Machine-learning estimates, not calculations

AgMg(110) on Zr-ended ZrB2(0001) (aluminium diboride structure) was studied in surrogate r2SCAN+rVV10 (remark: this method has passed no lab check, and failed one on pairs that react), where its work of separation W_sep equals 2.7 J m-2. Within surrogate r2SCAN+rVV10, trigonal tantalum hemicarbide (0001)/trigonal platinum diselenide (0001) is found to have a work of separation W_sep of 2.5 J m-2. Within surrogate r2SCAN+rVV10, tetragonal Sr2Nb5O9(001)/tetragonal AlInP2(100) [zincblende (110)] (remark: this method failed a lab check: work of separation) is found to have a work of separation W_sep of 1 J m-2. Within surrogate r2SCAN+rVV10, A15 trichromium silicide (110)/M'-GdTaO4(010) (remark: this method failed a lab check: work of separation) is found to have a work of separation W_sep of 2.2 J m-2. Within surrogate r2SCAN+rVV10, hexagonal tungsten mononitride (10-12)/trigonal zirconium ditelluride (0001) is found to have a work of separation W_sep of 1.4 J m-2. Within surrogate r2SCAN+rVV10, P63/mcm Ti5Si3(10-10) on Im-3m Li(100) is found to have a work of separation W_sep of 1.9 J m-2. P63/mmc Ta2AlC(0001) on P-3m1 BaMg2P2(10-11) was studied in surrogate r2SCAN+rVV10 (remark: this method failed a lab check: work of separation), where its work of separation W_sep equals 1.9 J m-2. Within surrogate r2SCAN+rVV10, cubic LuPd(110)/cubic thallium hexachloroplatinate (100) (remark: this method failed a lab check: work of separation) is found to have a work of separation W_sep of 1.5 J m-2.